Estimated by a model fitted to DFT

At the surrogate r²SCAN+rVV10 level, cubic ScPt(110) on a cubic Li₂AgSb(110) substrate (remark: this method failed a lab check: work of separation) shows a work of separation (WoS) of 1.78 J/m².
At the surrogate r²SCAN+rVV10 level, orthorhombic Sr₂Ge(100) on an orthorhombic MgSiN₂(010) substrate shows a work of separation (WoS) of 1.12 J/m².
According to surrogate r²SCAN+rVV10, B2 ErMg(111) on a cubic RhSi(110) substrate has a work of separation (WoS) of 3.31 J/m².
According to surrogate r²SCAN+rVV10, orthorhombic HfSi(001) on a cubic RuAl(110) substrate has a work of separation (WoS) of 3.74 J/m².
At the surrogate r²SCAN+rVV10 level, cubic TiC(100) on a rhombohedral CuRhO₂(011̄2) substrate (remark: this method failed a lab check: work of separation) shows a work of separation (WoS) of 2.72 J/m².
At the surrogate r²SCAN+rVV10 level, hexagonal GdInO₃(112̄0) on an orthorhombic CuSbS₂(001) substrate shows a work of separation (WoS) of 0.89 J/m².
According to surrogate r²SCAN+rVV10, β-SiB₃(110) on a trigonal CaI₂(0001) substrate has a work of separation (WoS) of 0.26 J/m².
At the surrogate r²SCAN+rVV10 level, hexagonal MoC(101̄1) on a trigonal Ge₂Sb₂Te₅(0001) substrate (remark: this method failed a lab check: work of separation) shows a work of separation (WoS) of 1.61 J/m².
According to surrogate r²SCAN+rVV10, AlB2-type YbSi₂(112̄0) on an orthorhombic Zr₂Se(010) substrate has a work of separation (WoS) of 2.25 J/m².
According to surrogate r²SCAN+rVV10, tetragonal BaSrTi₂O₆(100) [perovskite (110)] on a L-Mg₂NF(101) substrate has a work of separation (WoS) of 1.21 J/m².
At the surrogate r²SCAN+rVV10 level, tetragonal TiAlN₂(001) [rock salt (100)] on a monoclinic CuAl(001) substrate shows a work of separation (WoS) of 3.15 J/m².
At the surrogate r²SCAN+rVV10 level, B20 PdGa(100) on a cubic Ir(111) substrate shows a work of separation (WoS) of 3.53 J/m².